Approximate values: calculated results with some random noise added.

Note on Sn_Si at the GaP/Si(001) heterointerface (1.69·10¹⁴ at./cm²): change in the band discontinuities (GaP minus silicon) with approximate DFT-r2SCAN is about 0.0 eV.
The approximate DFT-HSE06 shift of the VBO and CBO (In0.25Ga0.75As − GaAs) for B substituting for Ga or In at the In0.25Ga0.75As/GaAs(001) interface (1.56·10¹⁴ at./cm²) is about 0.00 eV.
Note on the 2D heterostructure Mo0.75W0.25S2/MoTe2: conduction band step from MoTe2 to Mo0.75W0.25S2 with approximate r2SCAN+rVV10 with HSE06 band edges is -0.24 eV.
In the case of rhombohedral Sb(01-15) grown on M-fergusonite PrNbO4(22-1) (remark: this method failed a lab check: work of separation), the work of separation W_sep from approximate r2SCAN+rVV10 is 0.3 J/m^2.
As for interstitial F neighboring substitutional Cl on the O site in baddeleyite (ZrO2), the acceptor ionization energy (-1/0) with approximate DFT-HSE06 comes out at about 4.9 eV.
The entry for substitutional Ti on the Hf site neighboring substitutional Sn on the Hf site in monoclinic HfO2 records the approximate DFT-HSE06 E_bind for (Sn_Hf–Ti_Hf)⁻³ from Sn_Hf⁻² + Ti_Hf⁻¹ (positive if bound) as about -0.16 eV.
We report the approximate DFT-r2SCAN Em (3D) for Sn migration by the interstitial mechanism in GaP (F-43m, zinc-blende, charge 0) as 1.3 eV.
Note that the approximate r2SCAN (Ansatz, on a learned potential's structure, cutoff ev: 650, mesh ang: 32) segregation energy normalized by the number of defects for a (10-11) grain boundary in Ru with O in hole 3 is -0.26 eV.
